# Machine-learning estimates for materials that may not exist (not first-principles results)

Compound & Functional & Remark & Energy of formation from the elements [eV/atom] \\
\hline
strontium silicon oxide glass (Sr$_{0.6}$Si$_{0.4}$O$_{1.4}$) & ML-r2SCAN+rVV10 & a learned potential made the glass & -3.23 \\